Values estimated by a neural network (not simulated directly)

ML-r²SCAN run on tin in I41/amd, #141, dilute-limit Si incorporation finished: solution energy E_sol (elemental solute reference) = 0.95 eV